Estimated by a model fitted to DFT

When Cmc21 Si2N2O (010) covered by P-3m1 Er2O2Se (0001) is calculated with ML-r²SCAN+rVV10, the work of separation is 2.26 J/m². We ran ML-r²SCAN+rVV10 on P21/c As2S3 (010) covered by P63/mmc C (0001) (remark: this method failed a lab check: work of separation) and found that its work of separation is 0.23 J/m². We ran ML-r²SCAN+rVV10 on Im-3m Li (100) covered by Pnma ZrPtGe (001) and found that its work of separation is 2.38 J/m². We ran ML-r²SCAN+rVV10 on Pna21 MgSiN2 (100) covered by P4/mmm MnPd (101) (remark: this method failed a lab check: work of separation) and found that its work of separation is 2.13 J/m².